1. SrNiH6 (R-3m, rhombohedral): ML-r2SCAN shifted to the HSE06 gap estimated absorption onset relative to the band gap 0.874 eV
2. La2Sc2Mn2Si2O17 (P1): ML-r2SCAN shifted to the HSE06 gap estimated absorption onset relative to the band gap 0.042 eV
3. C7H4Br2O2Se (P2_1, monoclinic): ML-r2SCAN+rVV10 shifted to the HSE06 gap estimated absorption onset relative to the band gap 0.067 eV
4. Hg3(IrO4)Cl (P2_13, cubic): ML-r2SCAN shifted to the HSE06 gap estimated absorption onset relative to the band gap 0.105 eV
5. Rb2CaUTe4 (P-1, triclinic): ML-r2SCAN+rVV10 shifted to the HSE06 gap estimated absorption onset relative to the band gap 0.259 eV
6. Rb4BeBr7 (C2/m): ML-r2SCAN+U+rVV10 shifted to the HSE06 gap estimated absorption onset relative to the band gap 0.066 eV
7. Cs3In2GeTe4As5 (C2, monoclinic): ML-r2SCAN+rVV10 shifted to the HSE06 gap estimated absorption onset relative to the band gap 0.177 eV
8. KSi2AgO4 (P4/mmm, tetragonal): ML-r2SCAN shifted to the HSE06 gap estimated absorption onset relative to the band gap 0.656 eV
9. K2Pb2Ge2O7 (P-3m1): ML-r2SCAN shifted to the HSE06 gap estimated absorption onset relative to the band gap 0.221 eV
10. Pb3(SeS3)2I2 (Pnma, orthorhombic): ML-r2SCAN shifted to the HSE06 gap + SOC estimated absorption onset relative to the band gap 0.143 eV
11. TmNbCuB3O8 (P-1, triclinic): ML-r2SCAN shifted to the HSE06 gap + SOC (remark: 4f levels left out) estimated absorption onset relative to the band gap 0.111 eV
12. ZnMg2O3 (R-3): ML-r2SCAN shifted to the HSE06 gap estimated absorption onset relative to the band gap 0.098 eV
13. CaAl2As2 (P6_3/mmc, hexagonal): ML-r2SCAN+rVV10 shifted to the HSE06 gap estimated absorption onset relative to the band gap 1.332 eV
14. MoHf2O6 (C2/c, monoclinic): ML-r2SCAN+U shifted to the HSE06 gap estimated absorption onset relative to the band gap 0.176 eV
15. Be2CdO2Cl2 (C2/m, monoclinic): ML-r2SCAN+rVV10 shifted to the HSE06 gap estimated absorption onset relative to the band gap 0.351 eV
16. Sr4B4Sb3AsSe16 (Aem2): ML-r2SCAN+rVV10 shifted to the HSE06 gap estimated absorption onset relative to the band gap 0.190 eV
17. Si10H10FeN4O10 (R32, rhombohedral): ML-r2SCAN+rVV10 shifted to the HSE06 gap estimated absorption onset relative to the band gap 1.541 eV
18. MgAlCrS4 (Imma, orthorhombic): ML-r2SCAN+rVV10 shifted to the HSE06 gap estimated absorption onset relative to the band gap 0.271 eV
19. NaCu2AcF8 (I422, tetragonal): ML-r2SCAN shifted to the HSE06 gap estimated absorption onset relative to the band gap 0.045 eV
20. Rb2HgSn3S8 (P2_12_12_1, orthorhombic): ML-r2SCAN+rVV10 shifted to the HSE06 gap estimated absorption onset relative to the band gap 0.120 eV
21. RaZnPH (P3m1, trigonal): ML-r2SCAN shifted to the HSE06 gap estimated absorption onset relative to the band gap 0.246 eV
22. NaLa2ScS5 (Cc): ML-r2SCAN shifted to the HSE06 gap estimated absorption onset relative to the band gap 0.501 eV
23. CsCaInCl6 (Im-3m): ML-r2SCAN+rVV10 shifted to the HSE06 gap estimated absorption onset relative to the band gap 0.162 eV
24. Lu2CoCrO6 (P21/c): ML-r2SCAN+U shifted to the HSE06 gap estimated absorption onset relative to the band gap 0.207 eV